Estimates for ideal, clean interfaces

formula & theory & work of separation (WoS) [J/m²] \\
\hline
Pm-3m YMg(110) on I4/mmm TiH2(112) & ML-predicted r2SCAN+rVV10 & 2.11 \\